# Neural-network predictions for materials that may not exist (not simulated directly)

With ML-r²SCAN, we obtain for ordered K₀.₅Na₀.₅Si (I4₁/acd, no. 142) a total (electronic + ionic) dielectric constant of 12.3. Calculations on amorphous Se₇₉Sb₁₄Ge₇ with ML-r2SCAN+D3 (remark: a learned potential made the glass) yield an estimated energy gap excluding band tails of 1.33 eV.